Formula	Symmetry	System	Functional	Remark	Result
melt-quenched amorphous gallium-germanium-arsenic (29 at.% Ga, 13 at.% Ge and 58 at.% As)	-	-	ML-r²SCAN+rVV10	a learned potential made the glass	Young's modulus 56 GPa
Zr5GePd3Ru4Au	No. 64	-	ML-r2SCAN	-	plasma frequency 2.87 eV
melt-quenched amorphous germanium-antimony-selenium (21 at.% Ge, 3 at.% Sb and 76 at.% Se)	-	-	ML-r²SCAN with HSE06's shift	a learned potential made the glass; this method failed a lab check	estimated Tauc gap 1.70 eV
Zn4Pd11B	No. 99	-	ML-r2SCAN	-	bulk modulus 170 GPa
Hf2Ti4Ge3O18	No. 5	at 300 K	ML-r2SCAN	-	isotopically pure lattice thermal conductivity 4.0 W/(m K)
CdMgSe2	No. 33	Cd-on-Se antisite defect	ML-r²SCAN with HSE06 band edges	further charges may be stable	transition level above valence band (0/-1) 2.71 eV
monolayer BiOI on Pt(100)	-	-	ML-r²SCAN+rVV10	-	unrelaxed work of separation 0.97 J/m²
amorphous W66Ni34 oxide	-	-	ML-r²SCAN+rVV10	a learned potential made the glass	Young's modulus 44.1 GPa
BaMoAsO6	P312	-	ML-r²SCAN+U	-	hole mass 4.0 m_e
SrNi2P2	I4/mmm	(110) surface	ML-r²SCAN+rVV10	-	work function 3.60 eV
GaAl4P5	No. 44	Ir atom occupying a Ga lattice site	ML-HSE06	further charges may be stable	transition level above valence band (+1/0) 0.67 eV
BaAg2Mn2 (001)	No. 62	-	ML-r2SCAN	-	work function 2.84 eV
CaNbB4 (121)	No. 71	-	ML-PBEsol	-	surface energy 2.23 J/m2
amorphous Sc67Sr33 oxynitride with 35% N	-	-	ML-r²SCAN with HSE06's shift	a learned potential made the glass; this method failed a lab check	estimated Tauc gap 3.27 eV
Al0.375In0.625As/In0.75Ga0.25As0.8125P0.1875 heterostructure, pseudomorphic on In0.625Ga0.375Sb(001)	-	-	ML-HSE06 with spin–orbit coupling	this method failed a lab check	hole barrier from the first layer into the second -0.12 eV
CaPtAl9	No. 194	-	ML-r2SCAN	-	plasma frequency 4.24 eV
ZnMgF5·2H2O	Imma	-	ML-HSE06	-	estimated band gap 7.05 eV
B2C18O4I12	No. 14	interstitial Al atom	an ML model of the study of a defect (r²SCAN+rVV10, against HSE06's band edges)	further charges may be stable	defect's formation energy in mid-gap, under the growth that favours it 4.49 eV
melt-quenched amorphous germanium-arsenic-tellurium-selenium (24 at.% Ge, 16 at.% As, 50 at.% Te and 10 at.% Se)	-	-	ML-r²SCAN+D3	a learned potential made the glass	estimated gap without tail states 1.04 eV
BeTe(001) contacted by CrB	-	-	ML-r2SCAN	-	interface energy 2.54 J/m²
Ti3ZnIn2	No. 123	-	ML-r2SCAN	-	bulk modulus 105 GPa
SrPd2(110) [Fd-3m]/Sr2Ta2O7(010) [Cmcm]	-	-	ML-r²SCAN+rVV10 with HSE06 band edges	this method failed a lab check	electron barrier 0.01 eV
TiZnLa2	Cmmm	-	ML-r2SCAN	-	plasma frequency 3.09 eV
amorphous SiO2–HfO2 dielectric stack incorporating a layer of In–Ga–O with cation fractions of 50% In and 50% Ga	-	-	ML-r2SCAN	a learned potential made the glass; this method failed a lab check; the HfO2 is largely crystalline	threshold shift -0.038 V
CaZrO3(001) [Pnma] deposited on AlInP2(100) [P-4m2] [zincblende (110)]	-	-	ML-r²SCAN+rVV10	this method failed a lab check	work of separation 1.86 J/m²
K4Sc3US8 (11-20)	No. 166	-	an ML model of the study of adsorption in HSE06+D4 (starting from r²SCAN's structures)	-	adsorption energy of H by HSE06+D4 0.13 eV
MoN2 (10-10)	No. 194	from the bulk band edges	ML-r2SCAN	-	ionization potential 4.31 eV
C17H14S	No. 2	-	ML-HSE06	-	estimated band gap 3.14 eV
melt-quenched amorphous Al33.6La6.4O60	-	-	ML-r2SCAN	a learned potential made the glass	static dielectric constant 11.3
In4SnSe8	No. 160	-	ML-HSEsol	-	estimated band gap 0.44 eV
LaSbO3	No. 11	-	ML-r²SCAN+rVV10	-	hole mass 1.10 m_e
MgZnMn4S8	I-4m2	-	ML-r2SCAN	-	estimated band gap 0.00 eV